Machine-learning estimates, not calculations

Calculations on W interstitial migration in polar orthorhombic hafnium dioxide (space group #29) (+3 charge state) with surrogate r2SCAN yield a migration barrier of 2.97 eV.
Calculations on migration of the Cd_C–Vac_C pair in 4H-carborundum (space group #186) (+2 charge state) with ML-predicted r2SCAN yield a migration barrier of 4.59 eV.